Estimated by a model fitted to DFT

ML-predicted HSE06 predicts that Be on C's site next to interstitial vanadium (V, which isn't a vacancy) in 3C-SiC (F-43m) (remark: shallow levels aren't counted) has a transition level above valence band (+1/0) of 1.62 eV.